Within ML-DFT-r2SCAN, BiHP₂O₆ (P1̄) is found to have a cohesive energy of 4.77 eV per atom.
Cu₃SnSe₃S (Cm) was studied in ML-r²SCAN+rVV10, where its solar absorptance of an opaque sample equals 68.0 %.
Within ML-r²SCAN+U, CsMgCrF₆ (cesium magnesium chromium fluoride) (Imma) is found to have a saturation magnetic polarisation Js of 0.222 T.
NaCl-type holmium mononitride (at 300 kelvin) was studied in ML-DFT-r2SCAN, where its median heat-carrier MFP equals 34.7 nm.
FPdZn₂Ge (Imm2) was studied in ML-DFT-r2SCAN, where its D_calc equals 7.08 g cm⁻³.
Zr₂Mn₅Al₂FeB₃ (P4̄2m) was studied in ML-DFT-r2SCAN, where its energy of the lowest non-ferromagnetic order relative to the ferromagnetic state equals -60 meV per magnetic atom.
Within ML-r²SCAN + SOC, Y₄Te₂SeS₄ (C2/m) is found to have a k-linear spin-splitting coefficient of the valence band of 0.0000 eV Å.
Within ML-DFT-r2SCAN, K₃AsO₄ (Pnma) is found to have a phonon free energy at 50 K of 53.4 meV per atom.